# Learned estimates of DFT results for possibly hypothetical materials (not simulated directly)

crystal	functional	interfacial energy [J/m2]
Er5Si3/AlGaSb2(001) Schottky contact	ML-r²SCAN	-0.21
Zr6FeAl2 on c-BN(110)	ML-r²SCAN	2.78
Hf5Si3/SiGe(110) Schottky contact	ML-r²SCAN	0.96
ScCu2Ga/6H-SiC(000-1) Schottky contact	ML-r²SCAN	1.17
ZrGe2/Cd2SeTe(110) Schottky contact	ML-r²SCAN	0.27
Ni3B/GaN(0001) Schottky contact	ML-r²SCAN	1.94
VPd3 on In2AsP(110)	ML-r²SCAN	0.06
ZrSi2/ZnO(000-1) Schottky contact	ML-r²SCAN	-2.94
YB2/AlGaN2(000-1) Schottky contact	ML-r²SCAN	0.16
Ti2Pd3 on c-BN(001)	ML-r²SCAN	2.93
TiOs/BAs(001) Schottky contact	ML-r²SCAN	1.42
PdGa5 on GaSb(110)	ML-r²SCAN	0.47
Ta5Si3 on Ga2AsP(001)	ML-r²SCAN	1.29
La5Si3/3C-SiC(110) Schottky contact	ML-r²SCAN	1.71
PdZn on AlP(001)	ML-r²SCAN	0.99
TiB on H-terminated diamond(001)	ML-r²SCAN	3.02